This thesis concerns YbH1.97F0.03, which has an ML-estimated polycrystalline shear modulus of 26.4 gigapascals.